Values estimated by a neural network for known or invented materials.

Q: What does ML-r2SCAN+rVV10 give for Bi2SnGa7 in P-1?
A: The free-carrier plasma frequency is 6.0 eV.

Q: What does ML-r²SCAN give for Hf4CuGaN2 in P-6m2?
A: The free-carrier plasma frequency is 3.5 eV.

Task: estimate the ML-r²SCAN result for Ru2CuCoBe2Ta in P2_1/m.
Answer: free-carrier plasma frequency 3.2 eV

Task: estimate the ML-r²SCAN result for Zn12Mn in I4/mmm.
Answer: free-carrier plasma frequency 5.6 eV

Q: What does ML-r²SCAN give for IrRh12C3 in P4/mmm?
A: The free-carrier plasma frequency is 5.3 eV.

Task: estimate the ML-r²SCAN result for GaCrHf6 in Pm-3.
Answer: free-carrier plasma frequency 2.7 eV

Q: What does ML-r²SCAN give for LaCo2CrC in P4/mmm?
A: The free-carrier plasma frequency is 2.7 eV.

Q: What does ML-r²SCAN give for Cu4La3 in Cmcm?
A: The free-carrier plasma frequency is 2.7 eV.

Q: What does ML-r²SCAN give for CuIn5Al2Sr5 in I4/mcm?
A: The free-carrier plasma frequency is 2.5 eV.

Q: What does ML-r²SCAN give for NiYCaS3 in Cmcm?
A: The free-carrier plasma frequency is 1.3 eV.

Q: What does ML-r2SCAN+U give for TiSbO2 in C222_1?
A: The free-carrier plasma frequency is 5.9 eV.

Q: What does ML-r²SCAN give for Zn5CuNb2 in P4/mmm?
A: The free-carrier plasma frequency is 4.4 eV.

Task: estimate the ML-r²SCAN result for Zn3Sc14Y6 in R3m.
Answer: free-carrier plasma frequency 1.2 eV

Q: What does ML-r²SCAN give for TiTa4VW4 in R-3m?
A: The free-carrier plasma frequency is 5.0 eV.

Q: What does ML-r2SCAN+U give for Cr7SrO12 in P6_3/mmc?
A: The free-carrier plasma frequency is 0.7 eV.

Task: estimate the ML-r²SCAN result for ZnLa5 in C2/m.
Answer: free-carrier plasma frequency 2.9 eV

Task: estimate the ML-r2SCAN+rVV10 result for AlLa3Se2 in Immm.
Answer: free-carrier plasma frequency 2.3 eV

Q: What does ML-r²SCAN give for Al2Zn3Rh in P6/mmm?
A: The free-carrier plasma frequency is 5.2 eV.

Task: estimate the ML-r²SCAN result for Ti5Sb2 in Fd-3m.
Answer: free-carrier plasma frequency 1.8 eV

Q: What does ML-r²SCAN give for Pt4Ni3Zn3NbCa7 in Amm2?
A: The free-carrier plasma frequency is 2.7 eV.

Q: What does ML-r²SCAN give for V2CuS4 in C2/m?
A: The free-carrier plasma frequency is 1.5 eV.

Q: What does ML-r²SCAN give for BiSnTi4N2 in P-6m2?
A: The free-carrier plasma frequency is 4.8 eV.

Q: What does ML-r²SCAN give for Mo2Sn6CuAl8 in P1?
A: The free-carrier plasma frequency is 2.6 eV.

Q: What does ML-r²SCAN give for Pb10Pd3Cu15NbMg3 in Cm?
A: The free-carrier plasma frequency is 3.3 eV.